Estimated by a model fitted to DFT

TiAl(101) on ZnO(10−10) (wurtzite structure) | estimated r2SCAN+rVV10 (remark: this method failed a lab check: a work of adhesion's change between two substrates) | ideal work of separation (W_sep): 2.35 J m-2
Ama2 Sr2SnS4(100) on I4/mmm CsAuCl3(112) | estimated r2SCAN+rVV10 | separation work: 0.48 J m-2
PtSi (011)/SrMg2N2 (10-11) interface | estimated r2SCAN+rVV10 (remark: this method failed a lab check: work of separation) | separation work: 2.11 J m-2
RbGeI3 (110)/K3OI (110) interface | estimated r2SCAN+rVV10 | separation work: 0.22 J m-2